Crystal, Theory, Remark, Result
Si0.84Zr0.16O1.021N0.653 glass, ML-r²SCAN, a learned potential made the glass, static dielectric constant 7.7
amorphous W66B21Si13, ML-r²SCAN, a learned potential made the glass; the modulus is about 15% above a fully relaxed glass's, elastic modulus 260 GPa